monoclinic Hf7Li8N12 in C2/m, no. 12, Ce-for-Li substitution, in the growth that favours it most by ML-r2SCAN with HSE06 band edges (remark: further charges may be stable) => formation energy for E_F in the middle of the band gap 0.6 eV
orthorhombic CdMg2S2Se in Cmc21, no. 36, Al-for-Mg substitution by an ML model of the study of a defect (r2SCAN+rVV10, against HSE06's band edges, with one trapped carrier's self-interaction removed) (remark: further charges may be stable) => ΔE_f of the defect at midgap under optimal growth conditions for its formation -0.5 eV
PbO in P4/nmm, N on O's site, in the growth that favours it most by ML-r2SCAN+rVV10 with HSE06 band edges (remark: further charges may be stable) => formation energy for E_F in the middle of the band gap 2.6 eV
orthorhombic S3Tb2 in Pnma, no. 62, Zr-for-Tb substitution, in the growth that favours it most by ML-r2SCAN with HSE06 band edges (remark: further charges may be stable) => formation energy for E_F in the middle of the band gap -0.6 eV
trigonal GeInO3 in P-31m, no. 162, N-for-O substitution, in the growth that favours it most by ML-r2SCAN with HSE06 band edges (remark: further charges may be stable) => formation energy for E_F in the middle of the band gap 2.9 eV
orthorhombic KLiS in Pnma, no. 62, Ca-for-K substitution, in the growth that favours it most by ML-r2SCAN+rVV10 with HSE06 band edges (remark: further charges may be stable) => formation energy for E_F in the middle of the band gap -0.2 eV
monoclinic AsGeSbZn in Cc, no. 9, antisite As on the Sb sublattice, in the growth that favours it most by ML-r2SCAN+rVV10 with HSE06 band edges (remark: further charges may be stable) => formation energy for E_F in the middle of the band gap 0.0 eV
Zn2BeSe3 in Cmc21, P on Se's site by an ML model of the study of a defect (r2SCAN, against HSE06's band edges) (remark: further charges may be stable) => ΔE_f of the defect at midgap under optimal growth conditions for its formation 0.2 eV
monoclinic As3Ga2In in Cc, no. 9, H interstitial, in the growth that favours it most by ML-r2SCAN+rVV10 with HSE06 band edges (remark: further charges may be stable) => formation energy for E_F in the middle of the band gap 1.9 eV
Ag2CdSnS4 in Pmn21, Sn vacancy, in the growth that favours it most by ML-r2SCAN with HSE06 band edges (remark: further charges may be stable) => formation energy for E_F in the middle of the band gap 2.5 eV
Ca2LaNbO6 in Pc, F on O's site, in the growth that favours it most by ML-r2SCAN with HSE06 band edges (remark: further charges may be stable) => formation energy for E_F in the middle of the band gap -0.7 eV
trigonal F6GaHgRb in P312, no. 149, antisite Ga on the Hg sublattice, in the growth that favours it most by ML-r2SCAN with HSE06 band edges (remark: further charges may be stable) => formation energy for E_F in the middle of the band gap -0.1 eV
monoclinic Cd3SSe2 in Cc, no. 9, Dy-for-Cd substitution, in the growth that favours it most by ML-r2SCAN+rVV10 with HSE06 band edges (remark: further charges may be stable) => formation energy for E_F in the middle of the band gap 0.6 eV
La2Zr2Ti3O13 in Fd-3m, interstitial La, in the growth that favours it most by ML-r2SCAN with HSE06 band edges (remark: further charges may be stable) => formation energy for E_F in the middle of the band gap 0.9 eV
tetragonal As4Cd2SiSn in I-4, no. 82, Co-for-Sn substitution, in the growth that favours it most by ML-r2SCAN+rVV10 with HSE06 band edges (remark: further charges may be stable) => formation energy for E_F in the middle of the band gap 2.1 eV
BaAg2SnOTe3 in P1, F on Te's site, in the growth that favours it most by ML-r2SCAN+rVV10 with HSE06 band edges (remark: further charges may be stable) => formation energy for E_F in the middle of the band gap 1.6 eV
TaSbO4 in Pna21, Zr on Sb's site by an ML model of the study of a defect (r2SCAN, against HSE06's band edges, with one trapped carrier's self-interaction removed) (remark: further charges may be stable) => ΔE_f of the defect at midgap under optimal growth conditions for its formation 1.1 eV
Pb2Ti3O8 in C2/m, C on O's site, in the growth that favours it most by ML-r2SCAN+rVV10 with HSE06 band edges (remark: further charges may be stable) => formation energy for E_F in the middle of the band gap 3.8 eV
ScSiS3 in P-31m, Si vacancy, in the growth that favours it most by ML-r2SCAN+rVV10 with HSE06 band edges (remark: further charges may be stable) => formation energy for E_F in the middle of the band gap 2.4 eV
stannite Ag2CdSe4Sn, Cl interstitial, in the growth that favours it most by ML-r2SCAN+rVV10 with HSE06 band edges (remark: further charges may be stable) => formation energy for E_F in the middle of the band gap 1.7 eV
monoclinic CuErO8W2 in P2/c, no. 13, Er self-interstitial, in the growth that favours it most by ML-r2SCAN with HSE06 band edges (remark: further charges may be stable) => formation energy for E_F in the middle of the band gap 5.1 eV
tetragonal Al2BiP in I-42d, no. 122, Fe-for-Al substitution by an ML model of the study of a defect (r2SCAN+rVV10, against HSE06's band edges) (remark: further charges may be stable) => ΔE_f of the defect at midgap under optimal growth conditions for its formation 2.4 eV
cubic Ga5Ho3O12 in Ia-3d, no. 230, antisite Ho on the Ga sublattice, in the growth that favours it most by ML-r2SCAN with HSE06 band edges (remark: further charges may be stable) => formation energy for E_F in the middle of the band gap 0.8 eV
orthorhombic CdLi2Se4Sn in Pmn21, no. 31, Sn-site vacancy, in the growth that favours it most by ML-r2SCAN with HSE06 band edges (remark: further charges may be stable) => formation energy for E_F in the middle of the band gap 2.2 eV